Machine-learning estimates, not calculations

Calculations on Fm-3m GdSb(100) on P42/mcm AgTaF6(001) with surrogate r²SCAN+rVV10 (remark: this method failed a lab check: work of separation) yield an ideal work of separation of 1.32 J/m².
Calculations on hexagonal hafnium diboride (10-11)/hexagonal hafnium(10-10) with surrogate r²SCAN+rVV10 yield an ideal work of separation of 3.96 J/m².
Calculations on CsCl-type thorium monotelluride (111)/trigonal IrGe₄(0001) with surrogate r²SCAN+rVV10 yield an ideal work of separation of 3.16 J/m².
Calculations on cubic lanthanum monoselenide (100)/cubic iron(II,III) oxide (111) with surrogate r²SCAN+rVV10 yield an ideal work of separation of 2.21 J/m².
With surrogate r²SCAN+rVV10, we obtain for hexagonal hafnium(0001)/cubic V₃Ge(111) an ideal work of separation of 4.2 J/m².
With surrogate r²SCAN+rVV10, we obtain for P-3m1 Pr2O2Se(0001) on F-43m GaAs(111)A an ideal work of separation of 1.27 J/m².
Calculations on copper(111) bonded to Sn-terminated zirconium tin carbide (0001) with surrogate r²SCAN+rVV10 (remark: this method has passed no lab check, and failed one on pairs that react) yield an ideal work of separation of 2.67 J/m².
Calculations on Ibam Ti6Ge5(010) on R-3c LaCuO3(01-12) with surrogate r²SCAN+rVV10 yield an ideal work of separation of 5.79 J/m².